formula, symmetry, method, Drude plasma frequency [eV]
NiRu6Al5, "Cmmm, #65", ML-r²SCAN, 4.48